Surrogate-model predictions

compound; space group; system; functional; remark; result
silicon; -; Pd on Si's site next to Sn on Si's site; surrogate HSE06; shallow levels aren't counted; ε(0/-1) referenced to the valence band edge 0.97 eV
4H-SiC; -; Ba_Si-O_Si complex; surrogate HSE06; -; Fermi-level-dependent binding energy at the valence band's top 1.39 eV
HfZrO4; Pc; vacancy on the O sublattice next to Al at a site normally held by Hf, an ordered alloy; ML-estimated HSE06; shallow levels aren't counted; (-1/-3) level measured from the valence band maximum 5.39 eV
bulk hexagonal BN; -; substitutional Al on the B site and the Sb-on-B substitution side by side; surrogate HSE06; shallow levels aren't counted; ε(-1/-2) referenced to the valence band edge 5.01 eV
MgO; Fm-3m; one Y atom in place of a host Mg atom in the first coordination shell of a single F atom replacing O; surrogate HSE06; -; energy gain upon F_O(+1) + Y_Mg(0) → F_O–Y_Mg(+1) 0.19 eV
hexagonal GaN; -; Be_i-Li_i complex; ML-estimated HSE06; shallow levels aren't counted; energy of the +3/+1 transition above the valence band top 2.88 eV
anatase TiO2; -; one H atom in an interstitial position and Sr occupying one Ti site on neighbouring sites; surrogate HSE06; -; binding energy (attraction positive) for Sr_Ti(-2) + H_i(+1) → Sr_Ti–H_i(-1) 0.24 eV
AlAs; F-43m; Sn interstitial in charge state 0, zinc-blende; ML-estimated r2SCAN; -; migration barrier 1.15 eV